ML-r2SCAN+rVV10 and r2SCAN gives La₃Y₂As₅S₁₅ in C2, no. 5 a frequency ω of the strongest infrared-active mode of 296 cm^-1.

ML-r2SCAN meta-GGA predicts that BaCaZnN₂ in I4mm, no. 107 has a frequency ω of the strongest infrared-active mode of 519 cm^-1.

ML-r2SCAN meta-GGA predicts that LaAl5SeO7F10 in Immm has a frequency ω of the strongest infrared-active mode of 670 cm^-1.

ML-r2SCAN+rVV10 and HSE06 predicts that CrGaS₃ in R3̄, no. 148 has a frequency ω of the strongest infrared-active mode of 305 cm^-1.